ML estimates (not first-principles results)

## Ge2Te2S in Fdd2
ML-r2SCAN+rVV10 results
hole mass: 1.8 m_e

## Pr2YLi3Se6 in C2/m
ML-r2SCAN+rVV10 results
hole mass: 0.8 m_e

## OsNa3O5 in P3121
ML-r²SCAN results
hole mass: 36 m_e

## Zn2Br3F in C2/m
ML-r2SCAN+rVV10 results
hole mass: 1.7 m_e

## CsSbP2Se6S in C2
ML-r2SCAN+rVV10 results
hole mass: 1.9 m_e

## TcKSeO7 in Pnnm
ML-r2SCAN+rVV10 results
hole mass: 10 m_e

## Ba2Ir3O8 in C2/m
ML-r²SCAN results
hole mass: 3 m_e

## C6H7Br2O in P21/c
ML-r2SCAN+rVV10 results
hole mass: 6 m_e

## Si22H4AuO2F10 in P-1
ML-r2SCAN+rVV10 results
hole mass: 1.1 m_e

## CeTa3O9 in C2/m
ML-r2SCAN+rVV10 results
hole mass: 31 m_e

## H20C5S8N10O2 in P1
ML-r2SCAN+rVV10 results
hole mass: 7 m_e

## C12H20N2SeSi in P21
ML-r2SCAN+rVV10 results
hole mass: 8 m_e

## MgS2O7 (magnesium pyrosulfate) in P-1
ML-r²SCAN results
hole mass: 12 m_e

## Bi2BeV2O9 in Cmc21
ML-r2SCAN+rVV10 results
hole mass: 3.1 m_e

## H23C24SNO5 in C2/c
ML-r²SCAN results
hole mass: 13 m_e

## P7H5 in P21/c
ML-r2SCAN+rVV10 results
hole mass: 2.0 m_e

## Li2MnU2(C2O4)6·4H2O in P-1
ML-r2SCAN+U results
hole mass: 19 m_e

## C6H9CdCl2B3Se in P-1
ML-r2SCAN+rVV10 results
hole mass: 4 m_e

## GaMgNaS3 in P21/m
ML-HSE06 with spin-orbit coupling where it matters, averaged at 300 K, over all directions results
mean hole mass in HSE06: 1.3 mₑ

## RbMgAs in P4/nmm
ML-r2SCAN+rVV10 results
hole mass: 0.8 m_e

## KCuPO4 (potassium copper phosphate) in Pbca
ML-r2SCAN+U results
hole mass: 12 m_e

## AlMgF5 in C2/c
ML-r2SCAN+U results
hole mass: 8 m_e

## Tl2Te4O11 in C2/c
ML-r²SCAN results
hole mass: 2.9 m_e

## Pd2Mo3O20I4 in P-1
ML-r²SCAN results
hole mass: 8 m_e

## InScRbCsTe4 in Cmmm
ML-r2SCAN+rVV10 results
hole mass: 0.7 m_e

## C10H9FAs2O4 in P-1
ML-r2SCAN+rVV10 results
hole mass: 8 m_e

## Si3B17H20N6 in R3c
ML-r2SCAN+rVV10 results
hole mass: 10 m_e

## C16H18ZnO10 in P-1
ML-r2SCAN+rVV10 results
hole mass: 10 m_e

## Be4Ti2SrN6 in Pm-3
ML-r²SCAN results
hole mass: 1.2 m_e

## AlIn2YO6 in R3
ML-r²SCAN results
hole mass: 4 m_e

## AgF2 (silver(II) fluoride) in Pna21
ML-r²SCAN results
hole mass: 6 m_e

## PbHgFe3Sr3Cs8F24 in P21
ML-r²SCAN results
hole mass: 47 m_e